Estimates, from a fitted model

# ML-estimated elastic constant c12 [GPa]; ML-estimated Debye temperature [K]
MgTl2, 33.9 115
Hf3In3N7, 147 409
Nb2.8W0.2Sn0.92, 126 265
AgDyS2, 46.7 224
NiAlTi, 77 460
Ba0.29CuLa1.71O4 (space group I4/mmm), 86 410
Ru5Ge, 216 388
Yb0.7Tb0.3VO4, 42.1 420
Mn3Si4O11, 83 574
V0.02Ru0.98, 188 541
TiY (space group Pm-3m), 45.7 279
W0.95V0.05 (space group Im-3m), 204 383
Nb2.8Er0.2Sn, 111 287
K3ZrCd3F13, 34.5 278
RbYF4, 27.8 306
CSb2O6, 39.6 303
SnS3F20, 3.75 169
Cs3Y0.9Ga0.1F6, 16.6 199
K0.03Cs0.97NO3, 11.1 175
Sn0.99Hf0.01O2, 171 553
FK0.4Rb0.6, 14.6 260
Cu0.96Co0.04, 122 348
Ti0.5Mo0.5, 134 348